A machine-learned model estimated all of the following values to approximate the stated functional; they are not calculations or measurements. Some random noise has been added.

At the ML-HSE06 level, the binding energy for the 1NN complex of Ti at an interstitial site with Si occupying one O site in quartz-type GeO2 (remark: all defects neutral) is 2.03 eV.
Checked the ML-HSE06 binding energy (energy released when two neutral defects form a neutral pair) for F at an interstitial site captured by the O vacancy in rhombohedral LaAlO3 and got 8.2 eV.
Using ML-HSE06, we find that the complex binding energy (sum of the two neutral formation energies minus that of the neutral pair) for substitutional Nb on the Cu site paired with the Re-on-Cu substitution at nearest-neighbour distance in Cu2O is 3.4 eV.
Turning to As substituting for O immediately neighbouring an interstitial F atom in litharge-type SnO, the ML-HSE06 neutral complex binding energy amounts to about 0.3 eV.
System: N at a site normally held by Te next to the O interstitial in zinc-blende ZnTe; functional: ML-HSE06; neutral-pair binding energy (positive when the pair is more stable than its separate neutral parts): about 1.17 eV.
